Estimates, from a fitted model

For each compound: ML-estimated volume per atom [Å³]; ML-estimated Debye temperature θ_D [K]
AsFeNO7Tl3 is 16.30 195
B3F2H2KO5 (P2_1/c, monoclinic) is 11.06 385
As2F2K2Mn2O7 is 14.59 369
AgCl16N3Si6 is 26.6 169
Ag2H4Sn is 12.80 216
B3GaTe2 is 17.82 390
DyN12O5 is 15.22 231
Nb2O8Pt3 is 12.08 338